Machine-learning estimates, not calculations

compound; space group; system; functional; remark; (−1/−2) charge transition level above the VBM [eV]
α-Al2O3; R-3c; Hf on Al's site next to Li on Al's site; ML-estimated hybrid DFT (HSE06); shallow levels aren't counted; 7.73